Note: every value here is a machine-learned estimate of the named method's result; none was calculated or measured. Some random noise has been added.

Here the work of separation after relaxation for the Cr (110)/YOF (0001) junction incorporating fluorine at an areal density of 13.1 nm^-2 (remark: this method failed a lab check: a work of adhesion's change between two substrates) is given by surrogate r2SCAN+rVV10 as 0.5 J m-2.
Our surrogate r2SCAN+rVV10 estimate of the interfacial work of separation (both surfaces relaxed, impurity retained by the one that binds it more strongly) for Li (110)/Ta2C (0001) with nitrogen impurities at 1.0e15 cm⁻² between film and substrate (remark: this method has passed no lab check, and failed one on pairs that react) is 3.7 J m-2.
Surrogate r2SCAN interfacial segregation energy (energy at the preferred interface site, taking the semiconductor interior as zero) for zinc at an interstitial site at the HfGa3/Si (110) interface (remark: an idealized interface): about -2.4 eV.
According to surrogate r2SCAN, the film-substrate work of separation (including relaxation, with the impurity remaining on the surface where it is more stable) for the Au (111)/SnO2 (110) interface with oxygen at 5.8 atoms per nm² (remark: not checked against measurements) equals 0.8 J m-2.
Within the surrogate HSE06 approximation, the binding energy (cost of moving the two defects far apart, all species neutral) for the nearest-neighbour pair of one palladium atom adsorbed on the sheet and an extra aluminum atom on the monolayer in single-layer MoSe2 takes the value 1.5 eV.
For selenium substituting for Mo next to the Te vacancy in single-layer MoTe2 (remark: all defects neutral), surrogate HSE06 gives the defect-defect binding energy as about 2.55 eV.
The surrogate HSE06 functional places the E_b (positive = bound) for neutral defects for a defect pair of Ge replacing Zr and N replacing O in baddeleyite (zirconia) at 0.05 eV.
The surrogate HSE06 functional places the binding energy of the complex (energy released on pairing) for neutral defects for the B(i)-Sr(In) complex in CuAu-I ordered InGaAs2 (ordered alloy phase) at about 1.2 eV.
The sequential binding energy (energy with which the preformed neutral cluster holds one further neutral interstitial) for the Se4V complex in diamond-cubic germanium after capturing an extra chromium atom between lattice sites, according to surrogate HSE06, is 1.7 eV.
If you need the total binding energy (energy released on assembling the neutral cluster from isolated neutral defects) for the vacancy-centred NSeV cluster in diamond-cubic Ge (Fd-3m), surrogate HSE06 gives 4.1 eV.
As for the Li(i)–C(As) pair in B3 aluminum arsenide, the binding energy (positive if they attract) (between neutral defects) with surrogate HSE06 comes out at 1.5 eV.
For a substitutional nitrogen atom located at the Ge (001)/Mo3Si boundary (remark: an idealized interface), the solute segregation energy (energy with the dopant at its preferred interface site less that with it in the semiconductor) at the surrogate r2SCAN level of theory is about -2.6 eV.
As for the NbPd3/Ge (001) interface with the Zr_i defect (remark: an idealized interface), the segregation energy per dopant atom with surrogate r2SCAN comes out at -2.4 eV.
We report the surrogate HSE06 binding energy of the complex (neutral defects, positive if bound) for Be on Ge's site next to Ni on Ge's site in diamond-cubic Ge (Fd-3m) as 0.06 eV.
